Properties predicted by machine learning for possibly hypothetical materials (not calculations).

Gd2H4Se (R-3m, rhombohedral), Al_Gd / ML-r2SCAN with HSE06 band edges (remark: further charges may be stable) / (0/+) defect level above the top of the valence band: 0.15 eV
hafnium sulfide HfS2 (Fd-3m, cubic), Nb_Hf / ML-r2SCAN with HSE06 band edges (remark: further charges may be stable) / (0/+) defect level above the top of the valence band: 1.08 eV